For La$_5$V$_{0.2}$Ti$_{4.8}$O$_{17.05}$, the room-temperature ML-estimated incompressibility is 160 GPa.
For Ga0.96Hg0.04Sb0.9Te0.1, the room-temperature ML-estimated bandgap is 0.85 electron volts.
For LiN$_2$Sb, the room-temperature ML-estimated highest phonon frequency is 751 cm-1.
For Ag$_4$Cl$_{12}$Cs$_2$Cu$_3$, the room-temperature ML-estimated bandgap is 2.22 electron volts.